Estimated by a model fitted to DFT

crystal & symmetry & system & method & remark & result \\
\hline
β-silicon nitride & P6$_3$/m, no. 176 & complex of a calcium dopant on a silicon site and a zirconium dopant on a silicon site (CaSi–ZrSi) & ML-HSE06 & shallow levels aren't counted & transition level above valence band (-1/-2) 1.92 eV \\
wurtzite aluminum nitride & P6$_3$mc, no. 186 & complex of a titanium dopant on an aluminum site and the vanadium interstitial & ML-HSE06 & shallow levels aren't counted & transition level above valence band (+4/+3) 0.94 eV \\
anatase (titania) & - & complex of a magnesium dopant on a titanium site and a scandium dopant on a titanium site (MgTi–ScTi) & ML-estimated HSE06 & shallow levels aren't counted & transition level above valence band (-1/-3) 1.36 eV \\
wurtzite gallium(III) nitride & - & complex of a magnesium dopant on a gallium site and the chlorine interstitial (Mg$_{\mathrm{Ga}}$–Cl$_{\mathrm{i}}$) & ML-estimated HSE06 & shallow levels aren't counted & transition level above valence band (0/-1) 2.88 eV \\
m-zirconium oxide & - & complex of a sulfur dopant on an oxygen site and a silicon dopant on a zirconium site (SO–SiZr) & estimated HSE06 & shallow levels aren't counted & transition level above valence band (+2/0) 2.08 eV \\
monoclinic hafnium dioxide & - & complex of hafnium on the oxygen site and a nitrogen dopant on an oxygen site (HfO–NO) & ML-estimated HSE06 & shallow levels aren't counted & transition level above valence band (+7/+5) 0.74 eV \\
alpha-quartz silicon dioxide & - & complex of a lithium dopant on a silicon site and a tin dopant on a silicon site (LiSi–SnSi) & ML-predicted HSE06 & shallow levels aren't counted & transition level above valence band (+1/0) 1.73 eV \\
HZO (HfZrO$_4$) & Pc, no. 7 & complex of a nitrogen dopant on an oxygen site and a tungsten dopant on a zirconium site (NO–WZr), an ordered alloy & ML-predicted HSE06 & shallow levels aren't counted & transition level above valence band (-1/-2) 5.04 eV \\
4H-silicon carbide & - & complex of the chlorine interstitial and the fluorine interstitial (Cl$_{\mathrm{i}}$–F$_{\mathrm{i}}$) & ML-predicted HSE06 & shallow levels aren't counted & transition level above valence band (0/-2) 2.88 eV \\
beta-gallia & C2/m, no. 12 & complex of a sulfur dopant on an oxygen site and the iron interstitial (S$_{\mathrm{O}}$–Fe$_{\mathrm{i}}$) & surrogate HSE06 & shallow levels aren't counted & transition level above valence band (+1/0) 3.73 eV \\
silicon-I & - & complex of a single vacancy and the chromium interstitial (V$_{\mathrm{Si}}$–Cr$_{\mathrm{i}}$) & ML-predicted HSE06 & shallow levels aren't counted & transition level above valence band (+1/0) 0.27 eV \\
zinc-blende SiGe & F-43m & interstitial K next to interstitial Si, an ordered alloy & surrogate HSE06 & shallow levels aren't counted & transition level above valence band (+1/0) 1.01 eV \\
rock-salt magnesia & - & complex of a germanium dopant on a magnesium site and a scandium dopant on a magnesium site (GeMg–ScMg) & estimated HSE06 & shallow levels aren't counted & transition level above valence band (+1/-1) 5.53 eV \\
bixbyite In2O3 & Ia-3 & Ca on In's site next to S on O's site & surrogate HSE06 & shallow levels aren't counted & transition level above valence band (+3/+1) 1.34 eV \\
zinc-blende InP & F-43m & B on In's site next to Cl on P's site & ML-estimated HSE06 & shallow levels aren't counted & transition level above valence band (+2/0) 1.05 eV \\
cubic gallium(III) phosphide & - & complex of a sodium dopant on a gallium site and the manganese interstitial (Na$_{\mathrm{Ga}}$–Mn$_{\mathrm{i}}$) & ML-predicted HSE06 & shallow levels aren't counted & transition level above valence band (-1/-2) 2.13 eV \\
2H-tungsten disulphide & - & complex of a magnesium dopant on a tungsten site and a rhenium dopant on a tungsten site (MgW–ReW) & estimated HSE06 & shallow levels aren't counted & transition level above valence band (-1/-2) 0.61 eV \\
zinc-blende ZnTe & - & complex of a beryllium dopant on a zinc site and a carbon dopant on a tellurium site (BeZn–CTe) & ML-HSE06 & shallow levels aren't counted & transition level above valence band (0/-2) 0.4 eV \\
C & Fd-3m & H on C's site next to interstitial K & surrogate HSE06 & shallow levels aren't counted & transition level above valence band (0/-2) 3.13 eV \\
disilicon dinitride oxide (Si$_2$N$_2$O) & Cmc2$_1$, no. 36 & complex of an aluminum dopant on a silicon site and a copper dopant on a silicon site (AlSi–CuSi) & ML-predicted HSE06 & shallow levels aren't counted & transition level above valence band (+1/0) 0.21 eV \\
θ-aluminium oxide & - & complex of an indium dopant on an aluminum site and a lanthanum dopant on an aluminum site (InAl–LaAl) & surrogate HSE06 & shallow levels aren't counted & transition level above valence band (+1/0) 0.64 eV \\
A-lanthanum(III) oxide & - & complex of the vanadium interstitial and the vanadium interstitial & estimated HSE06 & shallow levels aren't counted & transition level above valence band (+2/+1) 3.91 eV \\
boron nitride (BN) & F$\bar{4}$3m, no. 216 & complex of a lithium dopant on a boron site and a scandium dopant on a boron site (LiB–ScB) & surrogate HSE06 & shallow levels aren't counted & transition level above valence band (-1/-2) 2.07 eV \\
molybdenite (molybdenum(IV) sulfide) & P6$_3$/mmc, no. 194 & complex of a fluorine dopant on a sulfur site and an iron dopant on a molybdenum site (FS–FeMo) & ML-predicted HSE06 & shallow levels aren't counted & transition level above valence band (+1/0) 0.55 eV \\